Machine-learned estimates follow: all values approximate what the named method would give, and none is a calculation or measurement. Some random noise has been added.

Note that the estimated HSE pairwise binding energy for the nearest-neighbour pair of an adsorbed Li atom and one C atom in place of a host S atom in WS2 monolayer (remark: all defects neutral) is about 2.6 eV.
According to estimated r2SCAN+rVV10, the relaxed work of separation (cost per unit area of detaching the film, with the impurity on the more favourable face) for an interface holding 1.9 H atoms per square nanometre between Ir (111) and Na2O (111) (remark: this method failed a lab check: a work of adhesion's change between two substrates) equals 1.3 J/m^2.
For the pair binding energy (neutral defects, > 0 is attractive) of oxygen-site sulfur complexed with magnesium-site titanium in magnesium monoxide (MgO), estimated HSE yields 0.48 eV.
The predicted trap binding energy (last interstitial only, all species neutral, positive if trapped) for one Cu atom in an interstitial position trapped by a vacancy whose nearest neighbours include one Si in Ge, using estimated HSE, is 3.77 eV.
For a system consisting of S substituting for Si in the interfacial region of V3Ge/Si (111) (remark: an idealized interface), the estimated r²SCAN interface segregation energy is about -2.76 eV.
Question: For the W interstitial bound to the B3V cluster in diamond-cubic Ge (Fd-3m), what is the incremental binding energy (separate cluster and interstitial minus the combined complex, all neutral) in estimated HSE? Answer: about 5.0 eV.
Result for the $\mathrm{Li_{i}}$–$\mathrm{Pd_{Ge}}$ center in α-Ge, estimated HSE level, pairing energy (positive means attraction) for neutral pair from neutral constituents: 1.63 eV.
With the estimated r2SCAN+rVV10 functional, the relaxed work of separation (impurity left on the energetically preferred surface) for NiAl (110) on ThO2 (111) with 1.3e15 S atoms per square centimetre where the two meet (remark: this method failed a lab check: a work of adhesion's change between two substrates) works out to about 0.32 J/m^2.
Using estimated HSE, we find that the E_bind (positive = bound) for neutral pair from neutral constituents for Mo on Ge's site next to Zr on Ge's site in diamond-cubic Ge (Fd-3m) is 1.36 eV.
System: a Te substitutional on S next to an interstitial Na atom (Te(S)–Na(i)) in 2H-tungsten disulfide (P63/mmc); functional: estimated HSE; binding energy (positive if they attract) (between neutral defects): 0.2 eV.
Estimated r²SCAN | NiAl (110)/MgF2 (110) with B at an areal density of 12.6 nm^-2 between film and substrate (remark: not checked against measurements) | interfacial work of separation (both surfaces relaxed, impurity retained by the one that binds it more strongly) | 0.1 J/m^2
As for the Co<sub>La</sub>-F<sub>i</sub> complex in hexagonal lanthanum sesquioxide (P-3m1, No. 164), the binding energy for neutral pair from neutral constituents (positive means attraction) with estimated HSE comes out at 0.7 eV.
When the Ti_i defect at the plane of contact between Lu (hcp) and Si (111) (remark: an idealized interface) is treated with estimated r²SCAN, the bulk-to-interface segregation energy is about -2.34 eV.
Modelling the Ag (001)/TiN (110) interface after the addition of N at an areal density of 11.9 nm^-2 (remark: this method has passed no lab check, and failed one on pairs that react) with estimated r2SCAN+rVV10, one finds that the relaxed work of separation (impurity left on the energetically preferred surface) is about 1.2 J/m^2.
